At the ML-DFT-r2SCAN level, SrZnOSe in Cmcm (evaluated at temperature T = 300 K) shows a frequency below which phonons contribute 50% of κL of 56.6 cm-1.

According to ML-r2SCAN+rVV10, Pm-3m NiAl(110) on Pnma YScO3(100) has a minimum distance across the interface d_min of 1.84 angstrom.

At the ML-DFT-r2SCAN level, Hf₂Ge in P6₃/mmc shows a magnetization M of 0.000 μB/atom.

At the ML-DFT-r2SCAN level, YPtSi₂ in Cmcm shows a TD of 342 K.

According to ML-DFT-r2SCAN, FeIn₂ in C2/m has an Im ε_inter at ħω = 1.25 eV of 35.9.

At the ML-r2SCAN+rVV10 level, CaMnTe₃S₈ in Ibam shows an electron effective mass me* along the c direction of 0.84 m0.

At the ML-DFT-r2SCAN level, ScZr in Pnma shows a ⟨ε2^inter⟩ (800–2500 nm) of 36.1.

According to ML-r2SCAN + SOC, Ag₄TlF₇ in C2/c has a spin-splitting parameter α of the valence band of 0.0000 eV Å.